Machine-learning estimates, not calculations

Pm-3m TiTc(100) on R-3m RbLaO2(0001)
functional: ML-r2SCAN+rVV10
remark: this method failed a lab check: work of separation
work of separation: 0.46 J/m2

V3B2(201)/LaInO3(100) junction
functional: ML-r2SCAN+rVV10
remark: this method failed a lab check: work of separation
work of separation: 3.18 J/m2

Ni(111) on RuB2(110) (ruthenium diboride structure)
functional: ML-r2SCAN+rVV10
remark: this method has passed no lab check, and failed one on pairs that react
work of separation: 4.35 J/m2

ScGe2(010)/BiAlO3(11-20) junction
functional: ML-r2SCAN+rVV10
remark: this method failed a lab check: work of separation
work of separation: 2.48 J/m2

Lu(0001)/BeS(110) junction
functional: ML-r2SCAN+rVV10
remark: this method failed a lab check: work of separation
work of separation: 1.56 J/m2

B13C2(0001)/K2Se(111) junction
functional: ML-r2SCAN+rVV10
remark: this method failed a lab check: work of separation
work of separation: 0.98 J/m2

Fm-3m Rh2P(111) on Fm-3m KBr(100)
functional: ML-r2SCAN+rVV10
remark: this method failed a lab check: work of separation
work of separation: 0.52 J/m2

tetragonal HfO2(100)/Cs2PbCl6(110) junction
functional: ML-r2SCAN+rVV10
work of separation: 0.46 J/m2